Estimated by a model fitted to DFT

BeS (100) [F4̄3m] covered by Cu (111) [Fm3̄m] by ML-estimated r²SCAN+rVV10 (remark: this method failed a lab check: work of separation) => work of interfacial separation 1.26 J/m2
Pd(001) on B-ended MoB2(0001) (rhombohedral MoB2 structure) by ML-estimated r²SCAN+rVV10 (remark: this method has passed no lab check, and failed one on pairs that react) => work of separation (WoS) 4.14 J/m2
Ba₂PCl (101̄4) [R3̄m] covered by VN (100) [Fm3̄m] by ML-estimated r²SCAN+rVV10 (remark: this method failed a lab check: work of separation) => work of interfacial separation 0.76 J/m2
Fm-3m Ir2P(110) on I4/mmm TaNi2(001) by ML-estimated r²SCAN+rVV10 => work of interfacial separation 4.31 J/m2
K₂PtCl₄ (111) [P4/mmm] covered by ThNi₂ (101̄1) [P6/mmm] by ML-estimated r²SCAN+rVV10 (remark: this method failed a lab check: work of separation) => work of interfacial separation 1.82 J/m2
MgWO₄ (110) [P2/c] covered by InBO₃ (101̄4) [R3̄c] by ML-estimated r²SCAN+rVV10 => work of interfacial separation 1.33 J/m2
C2/m Ni3Sn4(100) on Fm-3m PtSn2(111) by ML-estimated r²SCAN+rVV10 => work of interfacial separation 1.95 J/m2
Pt₃Si (110) [C2/m] covered by Rh₂P (100) [Fm3̄m] by ML-estimated r²SCAN+rVV10 => work of interfacial separation 4.07 J/m2
CaSb₂O₆ (101̄2) [P3̄1m] covered by HfO₂ (100) [Pca2₁] by ML-estimated r²SCAN+rVV10 => work of interfacial separation 2.38 J/m2
I4/mmm In(001) on Fm-3m ScB12(100) by ML-estimated r²SCAN+rVV10 => work of interfacial separation 1.88 J/m2
P63/mcm Sc5Si3(0001) on Pm-3m CoGa(111) by ML-estimated r²SCAN+rVV10 => work of interfacial separation 3.82 J/m2
Ti₂O₃ (0001) [R3̄c] covered by Re (0001) [P6₃/mmc] by ML-estimated r²SCAN+rVV10 => work of interfacial separation 2.39 J/m2